Read every value below as a machine-learned estimate of what the stated method would give, not as a calculation or measurement. Some random noise has been added.

With exchange and correlation described by ML-estimated r2SCAN+rVV10, the separation energy per unit area (after relaxation, impurity kept on the side that minimizes the energy) for the interface between Pt(111) and ZrO2(210) (polar orthorhombic hafnia structure) containing 8.6 atoms/nm² of N (remark: this method failed a lab check: a work of adhesion's change between two substrates) is about 0.39 J/m2.
Using ML-estimated r2SCAN, we find that the interface segregation energy for the amorphous Al2O3/Si(001) interface with a single Zn interstitial (remark: an idealized interface; a learned potential made the glass) is about -0.53 eV.
Modelling the Ga(010)/FeSi-type CoSi(001) junction incorporating Cr at 12.5 atoms per nm² (remark: not checked against measurements) with ML-estimated r2SCAN, one finds that the relaxed work of separation is 3.38 J/m2.
The ML-estimated r2SCAN interfacial work of separation (both surfaces relaxed, impurity retained by the one that binds it more strongly) for VB(101) (CrB structure) covered first with B at a coverage of 1 ML and then with Pd(001) (remark: not checked against measurements) is 3.2 J/m2.
According to ML-estimated HSE06, the neutral-pair binding energy (positive when the pair is more stable than its separate neutral parts) for B occupying one Ti site directly beside Sb on the Ti sublattice in anatase TiO2 equals about 3.5 eV.
ML-estimated HSE06 predicts the binding energy (neutral pair relative to its separate neutral parts, positive if bound) for substitutional S on the Se site and an adsorbed Cu atom in adjacent positions in the monolayer WSe2 lattice to be 0.83 eV.
Entry for an interstitial Cr atom bound to a cluster of three Te substituted next to a vacancy in Ge (Fd-3m) (remark: all defects neutral): ML-estimated HSE06 binding energy of the added interstitial = 1.6 eV.
Applied to a pair of adjacent defects in anatase TiO2 comprising the Zn-on-Ti substitution and Ag at an interstitial site, ML-estimated HSE06 gives the neutral binding energy (referenced to the two isolated neutral defects, positive if pairing is favoured) as 3.4 eV.
Note on the Au interstitial sitting between the ZrAg (relaxed from COD 1509569) film and the Si(001) surface (remark: an idealized interface): interface segregation energy (referenced to the dopant inside the semiconductor, negative if the best interface site attracts it) with ML-estimated r2SCAN is about -3.4 eV.
Method: ML-estimated HSE06; property: pairing energy (isolated neutral defects minus neutral pair, positive if bound); structure: substitutional Cl on the N site with the P-on-N substitution as its nearest neighbour in wurtzite AlN; value: 1.0 eV.
